Estimates, from a fitted model

# ML-estimated transverse sound velocity [km s⁻¹]; ML-estimated Debye temperature [kelvin]
AsCo<sub>0.12</sub>LuPd<sub>0.88</sub>: 2.1 240
Na<sub>3</sub>Be<sub>6</sub>LaSb<sub>6</sub>: 2.4 280
In2Fe3Si3: 3.3 430
Ba<sub>2.7</sub>Sr<sub>0.3</sub>MoO<sub>6</sub>: 2.3 290
TiVSb: 2.8 320
Ba<sub>2</sub>SnO<sub>2</sub>S<sub>2</sub> (space group P2<sub>1</sub>/m): 2.2 240
CaFe2As1.98P0.02: 2.2 250